Estimates, from a fitted model

Table. ML-estimated volume per atom [Å³].
Cs$_2$Na$_{14}$Pr$_3$O$_{14}$ | 15.87
H3BrC4Cl4O2 | 16.48
Yb0.5Pr0.5 | 38.1
Li$_2$SnPd | 15.68
SmZnB5O10 (space group P21/c) | 9.09
Sr$_2$CoN$_2$ | 18.76
BaCuOF (space group P4/nmm) | 17.07
NbCu3Se3O | 20.7
Cs$_2$SbH$_2$F$_8$ | 17.47
KPbBr$_2$O$_8$ | 16.68
CsGd$_2$H$_7$ | 15.02
SrNa$_2$V$_2$FeO$_8$ | 13.08
Rb$_3$Li$_2$AlW$_4$O$_{16}$ (space group I$\bar{4}$2d) | 15.29
H$_4$PbNCl$_3$ | 16.41
BaSb$_2$Fe$_2$ (space group I4/mmm) | 24.1
Ag$_2$C$_{0.97}$Ti$_{0.03}$O$_3$ | 12.73
InIrO$_3$ | 11.30
Dy$_2$PdBi$_8$ | 28.7
Ho$_5$Te$_2$Au$_2$ | 25.9
Ca$_5$Zr$_3$Br$_{22}$ | 32.5
Ba$_2$AlAuO$_5$ | 15.46
Mn$_3$PdN$_{0.9}$C$_{0.1}$ | 12.48
Mg$_{0.6}$Ba$_{0.4}$F$_2$ | 13.68
Ba$_8$Co$_3$Te$_8$Cl$_6$O$_{24}$ | 18.89
K2NaNbF6 | 15.32
Sn2S7Pt2H15I9 | 22.2
Na3PrAl2O6 | 13.23
KHoSe$_2$ | 28.5
Nb$_2$Ni$_3$S$_8$ | 17.92
La$_{25}$VO$_{39}$ | 17.22
FeH3Ge3O6 | 12.76
Sm$_{1.67}$Si$_2$Mg$_{1.33}$ | 22.1